# Neural-network predictions for materials that may not exist (not calculations)

We ran ML-r2SCAN on Zr₄SiRh₃N₉ (Pm3̄m, cubic) and found that its formation enthalpy is -0.9 eV per atom.

We ran an ML model of the study of a defect (r2SCAN, against HSE06's band edges) on Mn on Fe's site in FeSi6P4 (P1) (remark: further charges may be stable) and found that its defect formation energy for a midgap Fermi level, minimized over the allowed atomic chemical potentials is 0.1 eV.

When La₂Pd₂SiAs (P6̄m2, hexagonal) is calculated with ML-r2SCAN, the plasma frequency is 3.1 eV.

We ran ML-r2SCAN on P/N site exchange in Ti₃PN (Cmcm, orthorhombic) (charge: 0) and found that its swap energy ΔE_swap for two nearby atoms is 3.3 eV.

We ran ML-r2SCAN on the (010) surface of TaMn2Mo2 (Cmcm) and found that its O adsorption energy (r2SCAN) is -2.0 eV.

We ran ML-r2SCAN+rVV10 with HSE06 band edges on BiOI monolayer supported on Pt(100) (remark: this method failed a lab check) and found that its E_c − E_F at the interface is -0.2 eV.

When BiOBr monolayer supported on PtTe₂ is calculated with ML-r2SCAN+rVV10, the unrelaxed work of adhesion is 0.2 J/m².

We ran ML-r2SCAN on a HfB₂ contact to GaSb(001) and found that its interfacial energy σ is 2.2 J/m².

When SrTh(BiO₃)₂ (Pmn2₁, orthorhombic) is calculated with ML-HSE06, the optical permittivity ε_opt is 4.9.

We ran ML-r2SCAN+rVV10 on F-43m ZnSe(100) on Pnma AlO2H(100) (remark: this method failed a lab check) and found that its work of separation W_sep is 0.5 J/m².

We ran ML-r2SCAN on Mn₃GeO₇ (C222₁, orthorhombic) (remark: without LO-TO splitting) and found that its highest optical phonon frequency at Γ is 787 1/cm.

When Sc₃Co₃Zn₈ (Immm, orthorhombic) is calculated with ML-r2SCAN, the plasma frequency is 3.3 eV.

We ran ML-r2SCAN with HSE06 band edges on the oxygen vacancy in titanium(IV) oxide (TiO₂) (Fdd2, orthorhombic) (defect formation energy minimized over growth conditions) (remark: further charges may be stable) and found that its defect formation enthalpy with the Fermi energy at midgap is -1.1 eV.

We ran ML-HSE06 on a cadmium-on-thallium antisite defect in TlCuCdSnSe₄ (I4̄, tetragonal) (remark: further charges may be stable) and found that its (+/0) level relative to the valence band maximum is 0.8 eV.

When ScZrAl2 (Amm2) is calculated with ML-r2SCAN, the formation enthalpy is -0.5 eV per atom.

When an AuCu₃ contact to Ge(110) is calculated with ML-r2SCAN with HSE06 band edges (remark: this method failed a lab check), the E_c − E_F at the interface is 0.6 eV.

We ran ML-HSE06 on Cs2Mn6GeSe5 (Fmm2) and found that its predicted VBM–CBM gap is 2.1 eV.

We ran ML-PBEsol on IrSn₃ (Pm3̄m, cubic) and found that its predicted VBM–CBM gap is 0.0 eV.

We ran ML-r2SCAN+rVV10 with HSE06 band edges on monolayer GaSe on Bi(01-12) (remark: this method failed a lab check) and found that its E_c − E_F at the interface is 0.8 eV.

We ran ML-r2SCAN+U on Rb₈V₂Ga₂WO₁₈ (P1̄, triclinic) and found that its predicted VBM–CBM gap is 2.9 eV.

When the (131) face of TiCr₅B₆ (C2/m, monoclinic) is calculated with ML-r2SCAN, the work function Φ is 4.7 eV.

We ran ML-r2SCAN+rVV10 with HSE06 band edges on BiOBr(001) (P4/nmm)/ZnO(0001)A (P6₃mc), fit 2 and found that its band offset VBM(BiOBr) − VBM(ZnO) is -0.8 eV.

When SnPtGa4 (P4/mmm) is calculated with ML-r2SCAN, the shear elastic modulus is 20 GPa.

We ran ML-r2SCAN+rVV10 on amorphous Si74K22Li4 oxide (remark: a learned potential made the glass) and found that its energy of formation from the elements is -2.9 eV per atom.

We ran ML-r2SCAN on the (111̄) face of Hf₂NiAs (P2₁/m, monoclinic) and found that its work function Φ is 3.9 eV.

We ran ML-r2SCAN on a LaSn₃ contact to AlGaAs₂(001) and found that its interfacial energy σ is 0.1 J/m².

When the (213̄1) face of Pr₃GaTe₄ (R3m, rhombohedral) is calculated with ML-r2SCAN+rVV10, the surface energy γ is 0.7 J/m².

We ran ML-DD-RSH-CAM on fluorine at the selenium position in thorium(IV) selenide (ThSe₂) (P3̄m1, trigonal) (remark: further charges may be stable) and found that its (+/0) level relative to the valence band maximum is 2.6 eV.

When Pm-3m Ni3Ge(100) on Cmcm Sr2Ta2O7(010) is calculated with ML-r2SCAN+rVV10 (remark: this method failed a lab check), the work of separation W_sep is 1.2 J/m².

When Sr₂MoO₅ (Pnma, orthorhombic) (at 300 kelvin) is calculated with ML-r2SCAN, the κ_lat without phonon-isotope scattering is 2.3 W/mK.

When Lu₃Ga₃B₆C₂O₂₂ (R3̄, rhombohedral) is calculated with ML-r2SCAN, the electron band mass is 0.8 m₀.

We ran ML-r2SCAN on KZnInF₆ (P3̄1c, trigonal) (at 300 kelvin) and found that its κ_lat without phonon-isotope scattering is 1.7 W/mK.